ML estimates:

When a dilute solid solution of gold in body-centered tetragonal In is calculated with ML-r2SCAN, the heat of solution with respect to the pure elemental solute is 0.0 eV.

We ran ML-r2SCAN+rVV10 on a dilute solid solution of niobium in Sn (No. 166) and found that its heat of solution with respect to the pure elemental solute is 2.3 eV.

When a dilute solid solution of silicon in Hf (No. 194) is calculated with ML-r2SCAN, the heat of solution with respect to the pure elemental solute is -0.6 eV.

When a dilute solid solution of iron in Pt is calculated with ML-r2SCAN, the heat of solution with respect to the pure elemental solute is -1.4 eV.

We ran ML-r2SCAN on a dilute solid solution of tungsten in Cr (No. 229) and found that its heat of solution with respect to the pure elemental solute is 0.8 eV.

When a dilute solid solution of nitrogen in Ti (No. 223) is calculated with ML-r2SCAN, the heat of solution with respect to the pure elemental solute is -2.6 eV.

When a dilute solid solution of gallium in Bi (No. 166) is calculated with ML-r2SCAN+rVV10, the heat of solution with respect to the pure elemental solute is 0.6 eV.

We ran ML-r2SCAN on a dilute solid solution of gallium in Rh and found that its heat of solution with respect to the pure elemental solute is -1.2 eV.